Estimated by a model fitted to DFT

At the ML-estimated HSE06 level, Bi on C's site next to a vacancy of Si in 4H-SiC (space group P63mc) shows an association energy for Bi_C^{•} + Vac_Si′ → (Bi_C-Vac_Si)^{×} (positive means attraction) of 4.78 eV.

At the estimated HSE06 level, a F interstitial next to C substituting for O in cuprous oxide (space group Pn-3m) (remark: shallow levels aren't counted) shows a (+/0) level's depth below the conduction band minimum of 1.47 eV.

According to estimated HSE06, P on Zr's site next to interstitial F in monoclinic ZrO2 (space group P21/c) has an association energy for P_Zr^{•} + F_i′ → (P_Zr-F_i)^{×} (positive means attraction) of 0.86 eV.

At the ML-r2SCAN level, interstitial Cr diffusion in ordered zinc-blende Si0.5Ge0.5 (q = 0) shows a migration barrier of 0.78 eV.

At the estimated HSE06 level, B on Ge's site next to interstitial Ni in diamond-cubic Ge (space group Fd-3m) shows an association energy for B_Ge′ + Ni_i^{×} + h⁺ → (B_Ge-Ni_i)^{×} (positive means attraction) of 0.3 eV.

According to surrogate HSE06, a Cu interstitial next to C substituting for B in cubic boron nitride (remark: shallow levels aren't counted) has a (2+/+) level relative to the valence band maximum of 3.2 eV.

At the surrogate HSE06 level, Ca on Si's site next to Te on O's site in alpha-quartz SiO2 (space group P3221) (remark: shallow levels aren't counted) shows a (0/-) level's depth below the conduction band minimum of 3.86 eV.

According to ML-estimated HSE06, Ti on Zn's site next to a vacancy of In in InGaZnO4 (space group P2/m) (an ordered alloy) (remark: shallow levels aren't counted) has a (0/-) level relative to the valence band maximum of 1.01 eV.

At the estimated HSE06 level, an O interstitial next to Ba at a substitutional site in carbon (space group Fd-3m) (remark: shallow levels aren't counted) shows a (+/0) level relative to the valence band maximum of 1.34 eV.

According to ML-HSE06, a Cr interstitial next to Cd substituting for Ga in wurtzite gallium nitride has an association energy for Cd_Ga′ + Cr_i^{•} → (Cd_Ga-Cr_i)^{×} (positive means attraction) of 0.92 eV.

At the ML-predicted HSE06 level, Cl on O's site next to interstitial N in rutile GeO2 (space group P42/mnm) shows an association energy for Cl_O^{•} + N_i^{••} → (Cl_O-N_i)^{•••} (positive means attraction) of -1.17 eV.

At the ML-predicted HSE06 level, a F interstitial next to S substituting for O in ferroelectric orthorhombic hafnium oxide shows an association energy for neutral pair from neutral constituents (positive means attraction) of 1.21 eV.

At the surrogate HSE06 level, Zr substituting for Ga next to Cd substituting for Ga in cubic gallium phosphide shows an association energy for Cd_Ga′ + Zr_Ga^{×} → (Cd_Ga-Zr_Ga)′ (positive means attraction) of 0.13 eV.

According to estimated HSE06, B on W's site next to interstitial H in 2H-WS2 (space group P63/mmc) has an association energy for B_W′ + H_i^{•} → (B_W-H_i)^{×} (positive means attraction) of 1.47 eV.

At the ML-r2SCAN level, W migration by the vacancy mechanism in BeO (space group P63mc) (wurtzite, on Be's site, paired with a vacancy of Be, charge 0) shows a migration barrier of 2.65 eV.

At the ML-estimated r2SCAN level, interstitial H diffusion in rhombohedral lanthanum aluminate (q = +1) shows a migration barrier of 0.81 eV.

At the ML-estimated HSE06 level, Mo substituting for Al next to Ge substituting for Al in 2H-aluminum nitride shows an association energy for E_F at midgap (positive means attraction) of -0.48 eV.

At the ML-predicted HSE06 level, Nb substituting for Ga next to Li substituting for Ga in β-gallium oxide (space group C2/m) shows an association energy for E_F at midgap (positive means attraction) of 2.11 eV.

According to ML-estimated HSE06, N on F's site next to interstitial Be in CaF2 (space group Fm-3m) (remark: shallow levels aren't counted) has a (+/0) level relative to the valence band maximum of 3.64 eV.

At the ML-predicted HSE06 level, Lu on Al's site next to Ti on Al's site in α-Al2O3 (space group R-3c) shows an association energy for E_F at the VBM (positive means attraction) of -0.17 eV.

According to ML-estimated HSE06, Mg substituting for Ga next to Mg substituting for Ga in zinc-blende gallium arsenide has an association energy for Mg_Ga′ + Mg_Ga′ + h⁺ → (Mg_Ga-Mg_Ga)′ (positive means attraction) of -0.05 eV.

According to surrogate HSE06, a Li interstitial next to Cd substituting for Si in β-silicon nitride has an association energy for neutral pair from neutral constituents (positive means attraction) of 5.42 eV.

At the ML-HSE06 level, a Li interstitial next to a Cr interstitial in bixbyite indium oxide shows an association energy for neutral pair from neutral constituents (positive means attraction) of 0.28 eV.

According to ML-estimated HSE06, a Li interstitial next to an As vacancy defect in zinc-blende aluminum arsenide has an association energy for Vac_As′ + Li_i^{•} → (Vac_As-Li_i)^{×} (positive means attraction) of 0.97 eV.